Au2MoO4 [P2/c] by ML-DFT-HSE06 -> high-frequency dielectric constant 6.19
ZrCuSb₂ [P3̄m1], (101̄2) surface by an ML model of the study of adsorption in HSE06 (starting from r2SCAN+rVV10's structures) -> HSE06-calculated sulfur adsorption energy ΔE_S -1.02 eV